Neural-network predictions for possibly hypothetical materials

[ML-r2SCAN+U+rVV10] CaGa₂F₁₂ (P1̄, No. 2): predicted derivative of the band gap with respect to ln V = 0.60 eV